Machine-learning estimates, not calculations

Formula; Method; Remark; Work per unit area to separate the interface into two free surfaces [J/m²]
film of cubic rubidium auride oxide (110) on orthorhombic cesium lead bromide (010); ML-r2SCAN+rVV10; -; 0.8
film of hexagonal magnesium(101̄0) on hexagonal molybdenum phosphide (101̄0); ML-r2SCAN+rVV10; -; 2.2
Pm-3m YZn(110) on R-3m RbHoO2(0001); ML-r2SCAN+rVV10; this method failed a lab check: work of separation; 0.3
film of rhombohedral RbSmS₂(101̄4) on trigonal magnesium antimonide (0001); ML-r2SCAN+rVV10; -; 0.8
film of hexagonal Zr₃Al₃C₅(0001) on rhombohedral sodium nitrate (0001); ML-r2SCAN+rVV10; this method failed a lab check: work of separation; 2.1
film of hexagonal tantalum disilicide (101̄0) on hexagonal cadmium sulfide (112̄0); ML-r2SCAN+rVV10; this method failed a lab check: work of separation; 1.5
P63/mmc TaS2(0001) on R-3m KYS2(10-14); ML-r2SCAN+rVV10; this method failed a lab check: work of separation; 0.5
film of trigonal discandium carbide (0001) on orthorhombic yttrium monosilicide (010); ML-r2SCAN+rVV10; -; 1.6
film of α-V₃S(110) on tetragonal Nb₃B₂(110); ML-r2SCAN+rVV10; -; 4.2
film of cubic rubidium chloride (100) on cubic manganese sulfide (100); ML-r2SCAN+rVV10; -; 0.3
film of hexagonal hafnium(101̄0) on rhombohedral copper indium oxide (112̄0); ML-r2SCAN+rVV10; this method failed a lab check: work of separation; 4.2
film of hexagonal zinc(0001) on rhombohedral CuRhO₂(112̄0); ML-r2SCAN+rVV10; this method failed a lab check: work of separation; 2
Fm-3m TmN(100) on Fm-3m ScN(100); ML-r2SCAN+rVV10; -; 0.9
film of cubic lutetium monosulfide (100) on pyroxene-type BiGaO₃(001); ML-r2SCAN+rVV10; this method failed a lab check: work of separation; 1.4
film of orthorhombic chrome carbide (001) on cubic scandium trialuminide (100); ML-r2SCAN+rVV10; -; 3.7
P63/mmc NiAs(10-10) on Pa-3 PdAs2(110); ML-r2SCAN+rVV10; -; 1.6